We used a machine-learned model to estimate what the named method would give for every value below; these are not calculations or measurements. Some random noise has been added.

Based on ML-HSE06, the neutral-pair binding energy for the 1NN complex of Pt at a site normally held by Ge with a single Au atom replacing Ge in SiGe, ordered as zinc blende (the real alloy is random) is estimated at about 0.6 eV.
When a single GaV defect in silicon after capturing an interstitial Cu atom is treated with ML-HSE06, the capture energy (drop in energy on adding one neutral interstitial to the neutral cluster) is about 3.28 eV.
The entry for a cluster of three As substituted next to a vacancy in germanium with Ni at an interstitial site attached (remark: all defects neutral) records the ML-HSE06 stepwise interstitial binding energy as 2.95 eV.
With ML-HSE06, the pairwise binding energy for Si (Fd-3m) containing substitutional Cl on the Si site and vanadium at an interstitial site as nearest neighbours (remark: all defects neutral) is about 2.01 eV.
If you need the interstitial-to-cluster binding energy for the complex formed when vanadium at an interstitial site joins a vacant site bordered by one C in substitutional positions in Si (remark: all defects neutral), ML-HSE06 gives 4.17 eV.
Density functional theory with ML-HSE06 puts the overall binding energy for the vacancy-dopant cluster In3SeV in Ge (Fd-3m) (remark: all defects neutral) at 5.4 eV.
In the ML-HSE06 description of the nearest-neighbour pair of a single Na interstitial and the Hf-on-Ge substitution in SiGe, ordered as zinc blende (the real alloy is random), the binding energy (neutral pair relative to its separate neutral parts, positive if bound) is 0.75 eV.
Modelling a single Al interstitial added to a vacancy with two Sn on neighbouring lattice sites in Si with ML-HSE06, one finds that the incremental binding energy (separate cluster and interstitial minus the combined complex, all neutral) is about 3.85 eV.
ML-HSE06 | Ge (Fd-3m) containing one H atom in an interstitial position attached to a vacancy with one Sb on neighbouring lattice sites | sequential binding energy (energy with which the preformed neutral cluster holds one further neutral interstitial) | about 2.0 eV
The ML-HSE06 functional places the neutral complex binding energy for a defect pair in SiGe (F-43m) with the Ge monovacancy next to Y at a site normally held by Ge at about 3.6 eV.
Our ML-HSE06 estimate of the binding energy of the added interstitial for the Cl_i defect attached to the C4V complex in silicon (remark: all defects neutral) is 3.6 eV.
According to ML-HSE06, the cluster binding energy (isolated neutral vacancy and dopants minus the neutral cluster) for a dopant-vacancy complex of composition Be3SV in silicon equals 7.73 eV.
